Estimated by a model fitted to DFT

Co in P63/mmc, K hopping via vacancies, hcp, on Co's site, paired with a vacancy of Co by ML-predicted r2SCAN -> energy barrier for diffusion (excluding formation) 1.48 eV
BN in P63/mmc, Pd_int, q = +2, hexagonal by ML-estimated HSE06 -> long-range migration barrier 0.44 eV
Y3Al5O12 in Ia-3d, Zr migration by the interstitial mechanism, garnet, charge +4 by estimated HSE06 -> migration barrier 1.73 eV
zinc-blende GaAs, vacancy-assisted Ta on Ga sites (with V_Ga) with charge -1 by ML-HSE06 -> rate-limiting migration barrier 2.16 eV
cuprite Cu2O, Hf in interstitial configuration with charge 0 by surrogate r2SCAN -> hopping barrier for long-range diffusion 0.83 eV
SnO in P4/nmm, substitutional Br on the O sublattice diffusing with a O vacancy, q = +3, tetragonal by ML-r2SCAN -> migration barrier 1.41 eV
BAs in F-43m, -1 state of Y_B–V_B pair, zinc-blende by ML-estimated r2SCAN -> kinetic barrier to long-range diffusion 3.93 eV
BeO, +1 state of vacancy-mediated As_Be (V_Be partner), wurtzite by ML-HSE06 -> migration barrier 2.65 eV
ZrO2 in P42/nmc, Si(Zr) diffusing via V(Zr) in the -4 charge state, tetragonal by ML-predicted r2SCAN -> long-range migration barrier 3.5 eV
ZnTe in F-43m, +3 state of Fe interstitial, zinc-blende by ML-predicted HSE06 -> long-range migration barrier 0.82 eV
SiC in F-43m, vacancy-mediated Ba diffusion, 3C, on Si's site, paired with a vacancy of Si, charge 0 by estimated r2SCAN -> migration barrier 4.87 eV
MgO in Fm-3m, +1 state of interstitially diffusing As, rock-salt by ML-estimated HSE06 -> hopping barrier for long-range diffusion 0.97 eV
WSe2 in P63/mmc, Zr migration by the interstitial mechanism, bulk 2H, charge +2 by ML-r2SCAN -> activation energy for migration 1.72 eV
HfO2 in P21/c, N in interstitial configuration in charge state +3, monoclinic by ML-estimated r2SCAN -> migration energy 1.87 eV
diamond, substitutional Bi on the C sublattice diffusing with a C vacancy with charge +1 by estimated r2SCAN -> hopping barrier for long-range diffusion 11.41 eV
Y2O3, mobile interstitial Sc in charge state +3, bixbyite by surrogate HSE06 -> migration barrier 1.74 eV
ZnO, interstitial Ru atom in the +3 charge state, wurtzite by ML-estimated HSE06 -> energy barrier for diffusion (excluding formation) 1.44 eV
GaP in F-43m, vacancy-mediated nitrogen diffusion, zinc-blende, on P's site, paired with a vacancy of P, charge -1 by ML-estimated r2SCAN -> migration barrier 2.83 eV
LiTaO3 in R3c, migration of interstitial Ru, rhombohedral, charge +4 by ML-predicted HSE06 -> kinetic barrier to long-range diffusion 3.2 eV
Al2O3, Si_O + V_O complex [0], θ-phase by ML-r2SCAN -> diffusion barrier 3.32 eV
Ag in Fm-3m, Re migration by the vacancy mechanism, fcc, on Ag's site, paired with a vacancy of Ag by surrogate r2SCAN -> hopping barrier for long-range diffusion 1.01 eV
SiGe in F-43m, interstitial Ni diffusion, ordered zinc-blende, charge +1 by estimated r2SCAN -> migration barrier 0.38 eV
HfSiO4 in I41/amd, Ta migration by the interstitial mechanism, zircon-type, charge +1 by ML-estimated r2SCAN -> activation energy for migration 1.01 eV
CaF2 in Fm-3m, Sn on interstitial sites carrying total charge +2, fluorite-type by ML-estimated r2SCAN -> diffusion barrier 1.76 eV